Predictions of a model fitted to DFT for materials that may not exist (not first-principles results):

- In0.375Ga0.625As0.8125Sb0.1875/In0.5Al0.5As0.75Sb0.25 on GaSb(001): ML-HSE06 + SOC (remark: this method failed a lab check) hole barrier from the first layer into the second 0.3 eV
- Al0.0625Ga0.9375As/Al0.6875Ga0.3125As on GaAs(001): ML-HSE06 + SOC (remark: this method failed a lab check) hole barrier from the first layer into the second 0.4 eV
- ZnTe–In0.9375Al0.0625As heterointerface on a (001) GaSb substrate: ML-HSE06 + SOC (remark: this method failed a lab check) hole barrier from the first layer into the second -0.1 eV
- GaAs0.6875Sb0.3125–AlAs heterointerface on a (110) GaAs substrate: ML-HSE06 + SOC (remark: this method failed a lab check) hole barrier from the first layer into the second 1.1 eV
- In0.5Al0.5P–In0.875Ga0.125As0.3125P0.6875 heterointerface on a (001) InP substrate: ML-HSE06 + SOC (remark: this method failed a lab check) hole barrier from the first layer into the second -0.3 eV
- In0.3125Ga0.6875Sb–In0.125Ga0.875Sb heterointerface on a (001) InAs0.25P0.75 substrate: ML-HSE06 + SOC (remark: this method failed a lab check) hole barrier from the first layer into the second 0.1 eV
- In0.125Al0.875N/In0.1875Al0.375Ga0.4375N on GaN(0001): ML-HSE06 + SOC (remark: this method failed a lab check) hole barrier from the first layer into the second -0.4 eV
- In0.8125Al0.1875As0.4375P0.5625–In0.75Al0.25As heterointerface on a (001) InP substrate: ML-HSE06 + SOC (remark: this method failed a lab check) hole barrier from the first layer into the second -0.3 eV
- In0.5Ga0.5As–AlSb heterointerface on a (001) Al0.0625Ga0.9375As substrate: ML-HSE06 + SOC (remark: this method failed a lab check) hole barrier from the first layer into the second -0.5 eV
- InAs0.75P0.25/Al0.5625Ga0.4375As on GaP(001): ML-HSE06 + SOC (remark: this method failed a lab check) hole barrier from the first layer into the second 0.5 eV
- Zn0.625Mg0.375S0.875Te0.125–ZnSe0.9375Te0.0625 heterointerface on a (110) Ge0.9Sn0.1 substrate: ML-HSE06 + SOC (remark: this method failed a lab check) hole barrier from the first layer into the second -0.4 eV
- MgS0.375Se0.625/In0.5Al0.5As0.75Sb0.25 on Al0.625Ga0.375As0.4375Sb0.5625(001): ML-HSE06 + SOC (remark: this method failed a lab check) hole barrier from the first layer into the second -2.1 eV
- Ge/Si0.5625Ge0.4375 on Si(001): ML-HSE06 + SOC (remark: this method failed a lab check) hole barrier from the first layer into the second 0.6 eV
- GaSb–In0.9375Al0.0625As heterointerface on a (001) InP substrate: ML-HSE06 + SOC (remark: this method failed a lab check) hole barrier from the first layer into the second 0.8 eV
- In0.0625Al0.625Ga0.3125As0.9375P0.0625–In0.3125Al0.25Ga0.4375As heterointerface on a (110) InP substrate: ML-HSE06 + SOC (remark: this method failed a lab check) hole barrier from the first layer into the second -0.1 eV
- In0.75Al0.25As–InAs0.75Sb0.25 heterointerface on a (001) InAs substrate: ML-HSE06 + SOC (remark: this method failed a lab check) hole barrier from the first layer into the second -0.4 eV